Approximate values: calculated results with some random noise added.

For a PbI₂/HfNBr van der Waals heterostructure (remark: this method failed a lab check: barrier for holes), approximate r²SCAN+rVV10 with HSE06 band edges gives the hole barrier from the lower sheet into the upper as about 0.2 eV.
Approximate hybrid DFT (HSE06) puts the transition level below conduction band (+3/+1) for N replacing O neighboring F replacing O in hexagonal germania (remark: the host may rearrange around F_O–N_O(+3); F_O–N_O(+3) may not be converged; F_O–N_O(+1) has rearranged away from the named sites) at 5.3 eV.
With exchange and correlation described by approximate DFT (r2SCAN), the segregation energy per defect for the Ir Σ13(134) GB with interstitial N (site 3), substitutional F (expanded site) and substitutional N (compressed site) is -1.03 eV.
The approximate hybrid DFT (HSE06) binding energy (positive if they attract) (between neutral defects) for Cl replacing O neighboring C replacing O in monoclinic zirconium dioxide (P2₁/c, monoclinic) (remark: a level of C_O–Cl_O may be missing) is about 1.55 eV.
The transition level above valence band (0/-1) for Ca on Hf's site next to interstitial Cu in monoclinic HfO2 (P21/c), according to approximate PBE0, is about 3.4 eV.
We consider Ga migration by the vacancy mechanism in Nb (Im-3m, bcc, on Nb's site, paired with a vacancy of Nb), for which the approximate DFT (r2SCAN) vacancy formation energy is about 2.9 eV.
Method: approximate PBE0; property: transition level above valence band (-3/-4); structure: Hf replacing Si neighboring C replacing Si in beta-silicon nitride (remark: some electrons of C_Si–Hf_Si(-4) may be the host's own; C_Si–Hf_Si(-4) may not be converged); value: about 5.60 eV.
Next is Zr replacing Sc neighboring Al replacing Sc in C-type scandia, where approximate DFT (r2SCAN) puts the transition level above valence band (0/-1) at 4.85 eV.
Approximate hybrid DFT (HSE06) | Bi_Ge or Bi_Si at the Ge/Si(001) interface (1.69×10¹⁴/cm²) | segregation energy (from the interior of Ge) | about -0.04 eV
The predicted binding energy (positive if they attract) (between neutral defects) for an O vacancy defect neighboring Al replacing Hf in monoclinic HZO (HfZrO₄) (Pc, monoclinic, ordered alloy structure), using approximate hybrid DFT (HSE06), is 3.45 eV.
The entry for Ga migration by the interstitial mechanism in ZrO2 (P21/c, monoclinic, charge +3) records the approximate DFT (r2SCAN) migration barrier (within the (1 0 0) plane) as about 2.30 eV.
Note on Al in place of Ge or Si at the interface of Si0.75Ge0.25 on Si(001) (1.69×10¹⁴ per cm²) (remark: the alloy is an ordered stand-in): energy relative to the main interface site (in place of Si, in the second atomic layer of Si0.75Ge0.25) with approximate DFT (r2SCAN) is about 0.0 eV.
The conduction offset (film less substrate) that approximate r²SCAN+rVV10 with HSE06 band edges assigns to RbSmS₂(0001) on an ε-GaSe(0001) substrate (remark: 4f levels left out) is about 2.65 eV.
